Surrogate-model predictions

| crystal | symmetry | system | functional | migration barrier [eV] |
|---|---|---|---|---|
| bulk 2H-molybdenum disulphide | P63/mmc, No. 194 | antimony diffusing interstitially, q = -1 | ML-predicted r2SCAN | 0.92 |
| fluorite-type calcium fluoride | Fm-3m, No. 225 | gold diffusing interstitially, q = +1 | surrogate HSE06 | 1.23 |